Values estimated by a neural network for materials that may not exist (not first-principles results):

compound & symmetry & method & result \\
\hline
rhombohedral ZnMn(BO3)2 & #148 & ML-r2SCAN+rVV10 & E(lowest non-FM order) − E(FM) 0 meV per magnetic atom \\
orthorhombic La3Co2Ge7 & #65 & ML-r2SCAN & spectral extent of optical hyperbolicity 0.00 eV \\
tetragonal Sr2MgNi2 & #127 & ML-r2SCAN & phonon cutoff frequency 239 cm-1 \\
Ti8In4CAs3 & P-3m1 & ML-r2SCAN & intensity reflection coefficient at 650 nm 50 % \\
monoclinic SrFePdO6 & #5 & ML-r2SCAN+U & c_V(298 K) 0.49 kJ/(kg K) \\
HfFIr4 & F-43m & ML-r2SCAN & localized surface plasmon resonance quality factor −ε_1/ε_2 at 633 nm 0.1 \\
W2Ge3O12 & R-3c & ML-r2SCAN & net spin moment 0.00 μ_B/atom \\
monoclinic Cd3Au4Sb2 & #12 & ML-r2SCAN & unscreened plasma energy of the conduction electrons 5.5 eV \\